| Crystal | Functional | Remark | Electron barrier [eV] |
|---|---|---|---|
| tin(101)/1L WSSe (S side down) | ML-r2SCAN+rVV10 with HSE06 band edges | this method failed a lab check | 0.5 |
| titanium nitride (100)/1L WSi2N4 | ML-r2SCAN+rVV10 with HSE06 band edges | this method failed a lab check | 0.1 |
| platinum(111)/1L h-BN | ML-r2SCAN+rVV10 with HSE06 band edges | this method failed a lab check | 3.9 |
| antimony(0001)/1L germanium selenide | ML-r2SCAN+rVV10 with HSE06 band edges | this method failed a lab check | 1.0 |